## film of Sc$_{3}$CoC$_{4}$ on GaSb (001)
ML-r2SCAN meta-GGA results
interface energy: 0.11 J/m²

## K$_{2}$Zn$_{2}$SbAs$_{3}$ (P2$_{1}$), temp. 300 K
ML-r²SCAN+rVV10 results
isotopically pure lattice thermal conductivity: 1.40 W/(m K)

## Mo3(OH)I5 (P1)
ML-r2SCAN meta-GGA results
electron effective mass: 3.7 m_e

## Hf$_{2}$SnMn$_{3}$ (P$\bar{4}$m2)
ML-r2SCAN meta-GGA results
bulk modulus: 92 GPa